Q: What does ML-r2SCAN give for LaNiCu11 [C2/m]?
A: The daylight through a 10 nm film is 26.1 %.

Q: What does ML-r2SCAN give for La7Al7Ag31Rh7 [Fmm2, #42]?
A: The daylight through a 10 nm film is 30.9 %.

Task: estimate the ML-r2SCAN result for YRuAs [P-62m, #189].
Answer: daylight through a 10 nm film 27.4 %

Q: What does ML-r2SCAN give for Ag2Al3 [P-1, #2]?
A: The daylight through a 10 nm film is 15.3 %.